Values estimated by a neural network for known or invented materials.

When the Fe3Si(110)/MgF2(110) interface is calculated with ML-r²SCAN+rVV10 with HSE06 band edges (remark: this method failed a lab check), the n-type Schottky barrier is 2.81 eV. When rhombohedral ScNb3(TaO4)6 (space group No. 146) is calculated with ML-r²SCAN, the static dielectric constant κ is 41.7. When monolayer MoTe2 contacted by Nb2CS2 is calculated with ML-r²SCAN+rVV10 with HSE06 band edges (remark: this method failed a lab check), the n-type Schottky barrier is 1.39 eV. We ran ML-r²SCAN on tetragonal intermetallic Al2Fe9PdPt2 (space group No. 139) and found that its bare plasma frequency ωpl is 4.87 eV.